{"compound": "Cu₃Sn(021)/In₆S₇(100)", "method": "ML-r2SCAN+rVV10 with HSE06 band edges", "remark": "this method failed a lab check", "electron injection barrier [eV]": 0.30}
{"compound": "Rb₂InNpO₆(210) slab", "space_group": "No. 225", "system": "from the bulk band edges", "method": "ML-hybrid DFT (HSE06)", "valence band maximum below the vacuum level [eV]": 6.12}
{"compound": "TiS₂/1L GaSe junction", "method": "ML-r2SCAN+rVV10 with HSE06 band edges", "remark": "this method failed a lab check", "electron injection barrier [eV]": 2.39}
{"compound": "Pm-3m FeNi3(110) on P-6c2 BaTiSi3O9(11-20)", "method": "ML-r2SCAN+rVV10", "remark": "this method failed a lab check", "work of interfacial separation [J/m²]": 1.64}